Estimated by a model fitted to DFT

crystal & symmetry & system & theory & result \\
\hline
wurtzite AlN & - & S-Y pair (S_N–Y_Al) & surrogate HSE06 & binding energy of the complex (Fermi energy at the conduction band edge, positive = bound) 0.17 eV \\
monoclinic HfO2 & P21/c & C on Hf's site next to Ca on Hf's site & ML-estimated HSE06 & binding energy of the complex (Fermi level at the host's own trapped hole's level, positive = bound) 1.36 eV \\